* CsCaP3O9 (001) (space group Pnma): an ML model of the study of adsorption in HSE06+D4 (starting from r²SCAN's structures) energy of adsorption of fluorine from D4-corrected HSE06 2.0 eV
* Ni3GaSi4 (012) (space group P21/m): an ML model of the study of adsorption in HSE06+D4 (starting from r²SCAN+rVV10's structures) energy of adsorption of sulfur from D4-corrected HSE06 -1.4 eV